Machine-learning estimates for possibly hypothetical materials (not first-principles results):

Within ML-r2SCAN+rVV10, KCe$_{2}$S$_{6}$ (Immm) is found to have an estimated band gap E$_{g}$ of 0.00 eV.
amorphous Mg43Si30Ta15Al12 oxide was studied in ML-r2SCAN meta-GGA (remark: a learned potential made the glass), where its ΔE$_{f}$ equals -2.96 eV per atom.
Within ML-HSE06 hybrid DFT, C6H7ClN2O3 (P-1) is found to have an estimated band gap E$_{g}$ of 3.61 eV.
Within ML-HSE06 + spin-orbit coupling, the Ga$_{0.4375}$In$_{0.5625}$As/InAs interface on GaSb(110) (remark: this method failed a lab check) is found to have a barrier height for holes going from In$_{0.5625}$Ga$_{0.4375}$As to InAs of 0.12 eV.
bilayer I2BiTe2 was studied in ML-r2SCAN+rVV10 (remark: this method failed a lab check), where its work of separation equals 0.254 J m⁻².
A (1 0 $\bar{1}$) slab of CrN$_{2}$Se$_{2}$ (C2/m) was studied in ML-r2SCAN meta-GGA, where its E$_{ad}$ of N using r²SCAN equals 1.76 eV.
Hf10Sn9Ge8 (Pbca) was studied in ML-r2SCAN meta-GGA, where its electron-phonon resistivity at 300 K equals 34.7 uOhm cm.
Th$_{2}$(CN$_{2}$)N$_{2}$ (P$\bar{3}$m1) was studied in an ML model of an optimally tuned hybrid, where its estimated band gap E$_{g}$ equals 3.61 eV.
Within ML-r2SCAN+rVV10, a (0 1 $\bar{1}$) slab of Pd$_{8}$O$_{4}$BrCl$_{7}$ (P1) is found to have a surface energy per unit area of 0.59 J m⁻².
Within ML-r2SCAN+rVV10, an isolated Ga solute atom in arsenic (R$\bar{3}$m) is found to have an impurity solution energy relative to its pure element of 0.13 eV.
HfSi(210) on an InF$_{3}$(0001) substrate was studied in ML-r2SCAN+rVV10 with HSE06 band edges (remark: this method failed a lab check), where its E$_{c}$ − E$_{F}$ at the interface equals 0.37 eV.
Within ML-r2SCAN+rVV10, a Na(110) coating on ZrO$_{2}$(001) (tetragonal zirconia type) (remark: this method failed a lab check) is found to have a work of separation of 0.77 J m⁻².
C9H8N2O2S (P21) was studied in ML-r2SCAN+rVV10, where its estimated band gap E$_{g}$ equals 3.14 eV.
Sc$_{2}$AlIr$_{6}$Au (P$\bar{1}$) was studied in ML-r2SCAN meta-GGA, where its average linear thermal expansion coefficient at 300 K equals 7.6 ×10⁻⁶ K⁻¹.
Within ML-r2SCAN meta-GGA, LaTbSb$_{4}$O$_{13}$ (P$\bar{1}$) (remark: 4f levels left out) is found to have an estimated band gap E$_{g}$ of 2.89 eV.
Nb3C (Pm-3n) was studied in ML-r2SCAN meta-GGA, where its plasma energy equals 3.71 eV.
Within an ML model of a dielectric-dependent hybrid + spin-orbit coupling, the Pb$_{0.5}$Ca$_{0.5}$HfO$_{3}$/KNbO$_{3}$ interface on Sr$_{0.5}$Pb$_{0.5}$HfO$_{3}$(001) (remark: this method failed a lab check) is found to have a barrier height for electrons going from Ca$_{0.5}$Pb$_{0.5}$HfO$_{3}$ to KNbO$_{3}$ of -2.39 eV.
Sr$_{3}$GaRhO$_{6}$ (C2/c) was studied in ML-r2SCAN+U and HSE06, where its low-frequency dielectric constant equals 12.7.
Within ML-r2SCAN meta-GGA, the (112) surface of W2Be (I4/mcm) is found to have a surface energy per unit area of 3.57 J m⁻².
Within ML-HSE06 hybrid DFT, Al$_{30}$Ga$_{7}$BiAs$_{36}$ (P$\bar{4}$m2) is found to have an ε$_{∞}$ of 8.8.
a Bi(0001) coating on rutile-type RuO$_{2}$(110) was studied in ML-r2SCAN+rVV10 (remark: this method failed a lab check), where its work of separation equals 1.13 J m⁻².
Interstitial H in K8Bi2Po (Immm) was studied in ML-HSE06 hybrid DFT (remark: further charges may be stable), where its (+/0) CTL above the VBM equals 0.64 eV.
Within ML-r2SCAN meta-GGA, La$_{12}$GeH$_{16}$C$_{8}$N$_{4}$O$_{25}$ (P$\bar{1}$) is found to have an electronic part of the relative permittivity at the r²SCAN level of 3.64.
A (10$\bar{1}$1) slab of Cu$_{2}$Mo$_{2}$O$_{5}$ (R$\bar{3}$m) was studied in ML-r2SCAN meta-GGA, where its surface energy per unit area equals 0.84 J m⁻².